Estimated by a model fitted to DFT

Calculations on the aluminum (001)/Ti-terminated Ti2AlC (0001) (211 MAX type) interface with ML-estimated r²SCAN+rVV10 (remark: this method has passed no lab check, and failed one on pairs that react) yield a work of separation of 4.08 J/m2. With ML-estimated r²SCAN+rVV10, we obtain for MoSi2-type TaNi2 (001)/half-Heusler NdPdBi (100) (remark: this method failed a lab check: work of separation) a work of separation of 2.63 J/m2. With ML-estimated r²SCAN+rVV10, we obtain for cubic cadmium selenide (110)/rhombohedral lanthanum aluminate (11-20) a work of separation of 0.8 J/m2. Calculations on the ruthenium aluminide (110)/potassium tantalate (110) (cubic perovskite type) interface with ML-estimated r²SCAN+rVV10 (remark: this method failed a lab check: a work of adhesion's change between two substrates) yield a work of separation of 0.98 J/m2.